* Ca3AlAs3 (space group Pnma), Mg on Al's site, in the growth that favours it most: ML-r2SCAN with HSE06 band edges (remark: further charges may be stable) formation energy in the 0 charge state with the Fermi level at the valence band maximum 0.64 eV
* Cs2Ca2Sb2O9 (space group P21): ML-r²SCAN electron density-of-states effective mass 1.43 mₑ
* melt-quenched amorphous Si₀.₄₁₈B₀.₅₈₂:H (33 at.% H, ρ = 2.069 g/cm³): ML-r2SCAN+rVV10 (remark: a learned potential made the glass; the potential biases the coordination) average atomic coordination 5.1
* Pd8Cu2Si (space group C2/m): ML-r²SCAN R at λ = 650 nm 65.1 %
* Cr2 Mg2 Mo2 Nb3 V3 (space group P4/mmm, #123): ML-r²SCAN R at λ = 633 nm 59.1 %
* Fd-3m YNi2(111) on Fm-3m Rh2P(111): ML-r2SCAN+rVV10 contact potential difference V_CPD -1.17 eV
* Mg2 Pd2 Pt4 Si4 Sr3 (space group C2/m, #12): ML-r²SCAN interband part of Im ε(ω) at a photon energy of 1.5 eV 18.5
* Pd1 Ru1 Sn6 (space group Cmcm, #63): ML-r2SCAN+rVV10 cohesion energy 4.18 eV/atom
* S6 Tc2 W1 (space group P6̄m2, #187): ML-r2SCAN+rVV10 and r2SCAN hole Fröhlich coupling constant 0.0106
* C2 Hf4 P1 Sb1 (space group P6̄m2, #187): ML-r²SCAN R at λ = 550 nm 52.2 %
* Cl6 Cs2 K1 Mo1 (space group Fm3̄m, #225): ML-r2SCAN+U and HSE06 electronic dipole polarizability 27.2 Å³ per formula unit
* K1 Mo1 Nb1 O6 (space group Fddd, #70): ML-r²SCAN highest infrared intensity among the vibrational modes 3140 km/mol
* O2Cu5Pt5 (space group C2/m): ML-r²SCAN ħω_p (intraband, unscreened) 3.43 eV
* H12 Hf1 N6 Na2 (space group R3̄c, #167): ML-r2SCAN+SOC VB spin splitting 0.00 meV
* RhSi(111)/MgV₂O₆(001): ML-r2SCAN+rVV10 with HSE06 band edges (remark: this method failed a lab check) hole injection barrier 3.37 eV
* Ga3 Mg1 Sc1 Se6 Te1 (space group P1, #1): ML-r2SCAN+rVV10 and r2SCAN m*_pol (electron) 0.73 mₑ